Rough figures, taken from calculations and perturbed at random.

The approximate DFT-r2SCAN prediction for the activation energy of diffusion of vacancy-mediated nickel diffusion on the platinum sublattice in Pt is about 1.84 eV.
We consider In0.3125Ga0.6875As0.9375Sb0.0625/In0.625Ga0.375As0.9375Sb0.0625 on InP(001), for which the approximate HSE06 with spin–orbit coupling VBO (In0.3125Ga0.6875As0.9375Sb0.0625 − In0.625Ga0.375As0.9375Sb0.0625) is about 0.1 eV.
The entry for Al_Ga-Si_Ga in beta-Ga2O3 (C2/m) records the approximate DFT-HSE06 Eb for neutral pair from neutral constituents (positive means attraction) as 0.2 eV.
Method: approximate r2SCAN with HSE06 band edges; property: barrier height ΦBp; structure: the interface between HfPd3 and Si(110) (remark: this method failed its lab check); value: 0.09 eV.
For Ga_Ge-N_O in rutile GeO2 (P42/mnm), approximate DFT-r2SCAN gives the minimum energy found with respect to the nearest pair for charge -2 and defect–defect distance 4.33 Å as -0.33 eV.
Property: Eb for C_O[2+] + Cu_i[2+] → (C_O–Cu_i)[4+] (positive means attraction); system: C_O-Cu_i in α-Al2O3 (R-3c) (remark: C_O–Cu_i(+4) may not be converged; a level of C_O–Cu_i may be missing); approximate DFT-r2SCAN value: about 0.44 eV.
Based on approximate DFT-HSE06, the migration barrier in all three dimensions for vacancy-mediated sulfur diffusion on the arsenic sublattice in GaAs (2- charge state) is estimated at about 3.42 eV.
For In(101)/MoSSe monolayer (Se side down), the work per unit area to rigidly separate the interface at the approximate r2SCAN+rVV10 level of theory is 0.50 J m⁻².
Question: For Mo_i diffusion in β-Ga2O3 (2+ charge state, unpaired electrons: 2) (remark: In r2SCAN a form with the displaced host atom further from the guest, or the host further rearranged, lies up to 0.3 eV below the lowest compact form), what is the upper bound on the migration barrier in the (1 0 0) plane in approximate DFT-r2SCAN? Answer: 1.90 eV.
Next is Zr on In's site next to a vacancy of O in bixbyite In2O3 (Ia-3), where approximate PBE0 puts the trap level Et − Ev (+/2+) at 2.8 eV.
In the approximate DFT-r2SCAN description of Va_S in sphalerite (ZnS), the acceptor ionization energy (−/0) is 2.40 eV.
For reference, the approximate DFT-r2SCAN unrelaxed Wad for the crystalline Pt–a-HfSiO4 interface, interfacial oxygen 7 nm⁻² (remark: a learned potential made the glass) is about 0.83 J m⁻².
[approximate DFT-r2SCAN] The band offset shift (GaAs − Ge) for GaAs on Ge(110) with Si incorporated on Ge sites at the interface (0.73×10¹⁴ per cm²) is 0.0 eV.
Approximate DFT-HSE06 predicts the metastable trap level Et − Ev (2−/−) for Si_Hf-Si_Hf in HfZrO4 (Pc, an ordered alloy) (remark: some electrons of Si_Hf–Si_Hf(-2) may be the host's own) to be about 3.99 eV.
Method: approximate DFT-HSE06; property: Eb for neutral pair from neutral constituents (positive means attraction); structure: C_N-C_N in AlN; value: about 1.07 eV.
